Estimated by a model fitted to DFT

Formula & Method & Remark & Result \\
\hline
Sr(001) on top of corundum-structured Al2O3(11−20) & ML-estimated r²SCAN+rVV10 & this method failed a lab check: a work of adhesion's change between two substrates & work of interfacial separation per unit area 1.32 J/m² \\
Cu(001) on top of Sc-terminated ScB2(11−21) & ML-estimated r²SCAN+rVV10 & this method has passed no lab check, and failed one on pairs that react & work of interfacial separation per unit area 2.98 J/m² \\
L21 Co2FeAl(111)/hexagonal TaB2(0001) & ML-estimated r²SCAN+rVV10 & - & interface separation energy 4.83 J/m² \\
orthorhombic Fe3Al2Si4(001)/chalcopyrite CuAlTe2(110) & ML-estimated r²SCAN+rVV10 & this method failed a lab check: work of separation & interface separation energy 1.73 J/m² \\
orthorhombic Ag3Sn(100)/hexagonal Sc5Si3(10-10) & ML-estimated r²SCAN+rVV10 & - & interface separation energy 2.39 J/m² \\
Mg(0001) on top of CeO2(111) & ML-estimated r²SCAN+rVV10 & this method failed a lab check: a work of adhesion's change between two substrates & work of interfacial separation per unit area 1.69 J/m² \\
orthorhombic ScGe(010)/tetragonal ZnGeAs2(110) & ML-estimated r²SCAN+rVV10 & this method failed a lab check: work of separation & interface separation energy 1.53 J/m² \\
Pm-3m CoGa(111) on Fm-3m SrF2(111) & ML-estimated r²SCAN+rVV10 & this method failed a lab check: work of separation & interface separation energy 0.99 J/m² \\
C2/m NbSb2(001) on I4/mcm Ir3Si(001) & ML-estimated r²SCAN+rVV10 & - & interface separation energy 4.46 J/m² \\
I4/mcm Zr2Si(001) on Fm-3m LaTe(100) & ML-estimated r²SCAN+rVV10 & - & interface separation energy 1.78 J/m² \\
orthorhombic Rb2PtS2(011)/rhombohedral CsICl2(01-12) & ML-estimated r²SCAN+rVV10 & - & interface separation energy 0.33 J/m² \\
half-Heusler LiAlSi(100)/rhombohedral KYS2(10-14) & ML-estimated r²SCAN+rVV10 & - & interface separation energy 1.2 J/m² \\
TaN(11-20) (P-6m2)/orthorhombic Si2N2O(100) & ML-estimated r²SCAN+rVV10 & this method failed a lab check: work of separation & interface separation energy 3.59 J/m² \\
I4/mcm W5Si3(110) on P-6m2 LiPd(0001) & ML-estimated r²SCAN+rVV10 & - & interface separation energy 3.71 J/m² \\
orthorhombic Ag3Sn(001)/tetragonal ZrH2(101) & ML-estimated r²SCAN+rVV10 & - & interface separation energy 1.56 J/m² \\
tetragonal FePt(100)/orthorhombic BiF3(101) & ML-estimated r²SCAN+rVV10 & this method failed a lab check: work of separation & interface separation energy 1.06 J/m² \\
cubic CaF2(110)/orthorhombic CaZrO3(100) & ML-estimated r²SCAN+rVV10 & - & interface separation energy 1.37 J/m² \\
orthorhombic VB(010)/rutile RuO2(110) & ML-estimated r²SCAN+rVV10 & - & interface separation energy 4.45 J/m² \\
cubic V3Sb(100)/rhombohedral BaSiF6(10-10) & ML-estimated r²SCAN+rVV10 & this method failed a lab check: work of separation & interface separation energy 0.59 J/m² \\
monoclinic TiO(001)/hexagonal Zr5Si3(10-11) & ML-estimated r²SCAN+rVV10 & - & interface separation energy 3.14 J/m² \\
orthorhombic Zn2SnO4(010) [spinel (110)]/orthorhombic BaCeO3(001) & ML-estimated r²SCAN+rVV10 & - & interface separation energy 1.84 J/m² \\
orthorhombic BaCl2(001)/tetragonal BaTe3(101) & ML-estimated r²SCAN+rVV10 & - & interface separation energy 0.51 J/m² \\
cubic Fe(110)/SnSe(100) (Pnma) & ML-estimated r²SCAN+rVV10 & this method failed a lab check: work of separation & interface separation energy 1.89 J/m² \\
cubic SrPd2(110)/monoclinic Ta2Se3(10-1) & ML-estimated r²SCAN+rVV10 & - & interface separation energy 1.42 J/m² \\
Pnma LaAsTe(001) on P4/nmm CaHI(001) & ML-estimated r²SCAN+rVV10 & - & interface separation energy 0.34 J/m² \\
fcc Co(110)/hexagonal Ti2InN(0001) & ML-estimated r²SCAN+rVV10 & - & interface separation energy 4.75 J/m² \\
rhombohedral Bi(01-12)/hexagonal TaB2(10-11) & ML-estimated r²SCAN+rVV10 & - & interface separation energy 1.28 J/m² \\
NiAl(110) on top of BaF2(111) & ML-estimated r²SCAN+rVV10 & this method failed a lab check: a work of adhesion's change between two substrates & work of interfacial separation per unit area 0.75 J/m² \\
NaTl-type LiGa(110)/fluorite-type NiSi2(110) & ML-estimated r²SCAN+rVV10 & - & interface separation energy 1.63 J/m² \\
cubic CaF2(111)/orthorhombic Sr2PdO3(101) & ML-estimated r²SCAN+rVV10 & - & interface separation energy 0.79 J/m² \\
hexagonal YB2(10-10)/trigonal BaSb2O6(10-11) & ML-estimated r²SCAN+rVV10 & this method failed a lab check: work of separation & interface separation energy 3.12 J/m² \\
Fm-3m Ir(111) on P63/mmc Hf(10-11) & ML-estimated r²SCAN+rVV10 & - & interface separation energy 5.9 J/m² \\